ML-r2SCAN with HSE06's shift predicts that amorphous Ge65Nb35 oxide (remark: a learned potential made the glass; this method failed a lab check) has a predicted Tauc gap of 4.72 eV.
ML-r2SCAN with HSE06's shift predicts that melt-quenched amorphous zinc-germanium-selenium (23 at.% Zn, 35 at.% Ge and 42 at.% Se) (remark: a learned potential made the glass; this method failed a lab check) has a predicted Tauc gap of 0.99 eV.
ML-r2SCAN with HSE06's shift predicts that melt-quenched amorphous gallium-tellurium-selenium (47 at.% Ga, 22 at.% Te and 31 at.% Se) (remark: a learned potential made the glass; this method failed a lab check) has a predicted Tauc gap of 1.24 eV.
ML-r2SCAN with HSE06's shift gives amorphous Ta60Hf21Zr11Ti8 oxide (remark: a learned potential made the glass; this method failed a lab check) a predicted Tauc gap of 4.58 eV.
ML-r2SCAN with HSE06's shift predicts that melt-quenched amorphous Ta21.2Al11.1Zr4.8O30.2N32.7 (remark: a learned potential made the glass; this method failed a lab check) has a predicted Tauc gap of 3.26 eV.
ML-r2SCAN with HSE06's shift predicts that melt-quenched amorphous Hf23.8Al6.5Zr4.1O65.6 (remark: a learned potential made the glass; this method failed a lab check) has a predicted Tauc gap of 5.44 eV.
ML-r2SCAN with HSE06's shift gives melt-quenched amorphous Si25.9K9.5Al7.8O34.1N22.7 (remark: a learned potential made the glass; this method failed a lab check) a predicted Tauc gap of 5.00 eV.
ML-r2SCAN with HSE06's shift predicts that amorphous Si87Na13 oxide (remark: a learned potential made the glass; this method failed a lab check) has a predicted Tauc gap of 7.12 eV.
ML-r2SCAN with HSE06's shift predicts that melt-quenched amorphous Si27.5Al7.6Zr3.1O40.2N21.6 (remark: a learned potential made the glass; this method failed a lab check) has a predicted Tauc gap of 4.20 eV.
ML-r2SCAN with HSE06's shift predicts that melt-quenched amorphous Hf27.8Y3.4Si2.7O66.1 (remark: a learned potential made the glass; this method failed a lab check) has a predicted Tauc gap of 5.56 eV.
ML-r2SCAN with HSE06's shift predicts that amorphous Si64B18Mg13Al5 oxide (remark: a learned potential made the glass; this method failed a lab check) has a predicted Tauc gap of 7.08 eV.
ML-r2SCAN with HSE06's shift gives melt-quenched amorphous Si33.4Ca5.9O37.1N23.7 (remark: a learned potential made the glass; this method failed a lab check) a predicted Tauc gap of 5.33 eV.
ML-r2SCAN with HSE06's shift gives amorphous Si43Al30Ti20Ni7 oxide (remark: a learned potential made the glass; this method failed a lab check) a predicted Tauc gap of 4.47 eV.
ML-r2SCAN with HSE06's shift predicts that melt-quenched amorphous calcium-tellurium-selenium (15 at.% Ca, 44 at.% Te and 41 at.% Se) (remark: a learned potential made the glass; this method failed a lab check) has a predicted Tauc gap of 0.93 eV.
ML-r2SCAN with HSE06's shift predicts that melt-quenched amorphous zirconium hafnium lanthanum oxynitride (Hf/(Zr+Hf+La) = 0.37, La/(Zr+Hf+La) = 0.07, N/(N+O) = 0.5) (remark: a learned potential made the glass; this method failed a lab check) has a predicted Tauc gap of 3.05 eV.
ML-r2SCAN with HSE06's shift gives melt-quenched amorphous Si25.4Ta10.9O35N28.7 (remark: a learned potential made the glass; this method failed a lab check) a predicted Tauc gap of 3.63 eV.
ML-r2SCAN with HSE06's shift gives amorphous titanium-germanium-arsenic-antimony (70 at.% Ti, 11 at.% Ge, 9 at.% As and 10 at.% Sb) (remark: a learned potential made the glass; this method failed a lab check) a predicted Tauc gap of 2.81 eV.
ML-r2SCAN with HSE06's shift predicts that melt-quenched amorphous gallium-silicon-selenium-sulfur (32 at.% Ga, 12 at.% Si, 26 at.% Se and 30 at.% S) (remark: a learned potential made the glass; this method failed a lab check) has a predicted Tauc gap of 2.04 eV.
ML-r2SCAN with HSE06's shift gives melt-quenched amorphous (Si0.58Ti0.42)O2 (remark: a learned potential made the glass; this method failed a lab check) a predicted Tauc gap of 4.64 eV.
ML-r2SCAN with HSE06's shift gives amorphous Pb53Hf24Nb23 oxide (remark: a learned potential made the glass; this method failed a lab check) a predicted Tauc gap of 3.40 eV.
ML-r2SCAN with HSE06's shift predicts that melt-quenched amorphous Hf23.4Al6.2Ti4.8O65.6 (remark: a learned potential made the glass; this method failed a lab check) has a predicted Tauc gap of 4.33 eV.
ML-r2SCAN with HSE06's shift predicts that melt-quenched amorphous germanium-arsenic-tellurium (33 at.% Ge, 6 at.% As and 61 at.% Te) (remark: a learned potential made the glass; this method failed a lab check) has a predicted Tauc gap of 0.49 eV.
ML-r2SCAN with HSE06's shift gives melt-quenched amorphous tin-arsenic-selenium (26 at.% Sn, 37 at.% As and 37 at.% Se) (remark: a learned potential made the glass; this method failed a lab check) a predicted Tauc gap of 0.70 eV.
ML-r2SCAN with HSE06's shift predicts that melt-quenched amorphous calcium-tellurium (67 at.% Ca and 33 at.% Te) (remark: a learned potential made the glass; this method failed a lab check) has a predicted Tauc gap of 2.40 eV.